These calculated values have been blurred a little, so none is exact.

This section concerns the In0.5Al0.5P/In0.5Ga0.5P(001) heterostructure with an interfacial P atom replaced by S (1.55×10¹⁴ cm⁻²), whose impurity segregation energy (interface minus bulk In0.5Al0.5P) in approximate r²SCAN is -0.04 eV.
The approximate r²SCAN result for the impurity segregation energy (interface minus bulk Si0.75Ge0.25) of the Si0.75Ge0.25/Si(001) heterojunction with Sn on an interfacial Ge or Si site (1.69×10¹⁴ cm⁻²) (remark: the alloy is an ordered stand-in) is about 0.0 eV.
The approximate r²SCAN prediction for the solute segregation energy ΔE_seg referenced to a bulk-like site in Si of Zn in place of Ge or Si at the interface of Ge on Si(001) (0.84×10¹⁴ per cm²) is -0.8 eV.
Going by approximate HSE, the impurity segregation energy (interface minus bulk Si0.75Ge0.25) for H in an interfacial interstitial site of the Si0.75Ge0.25/Si(001) heterostructure (1.69×10¹⁴ cm⁻²) (remark: the alloy is an ordered stand-in) should be about -0.08 eV.
Turning to Br in an interfacial interstitial site of the Si0.5Ge0.5/Si(110) heterostructure (1.19×10¹⁴ cm⁻²) (remark: another sort of site lies lower; the alloy is an ordered stand-in), the approximate r²SCAN impurity segregation energy (interface minus bulk Si0.5Ge0.5) amounts to 0.03 eV.
The value we adopt for the approximate r²SCAN impurity segregation energy (interface minus bulk Si0.75Ge0.25) of the Si0.75Ge0.25/Si(001) heterojunction with Ga on an interfacial Ge or Si site (0.84×10¹⁴ cm⁻²) (remark: the alloy is an ordered stand-in) is 0.04 eV.
Result for the AlN/GaN(0001) heterojunction with an interfacial Cl interstitial (2.85×10¹⁴ cm⁻²), approximate HSE level, impurity segregation energy (interface minus bulk GaN): about -0.26 eV.
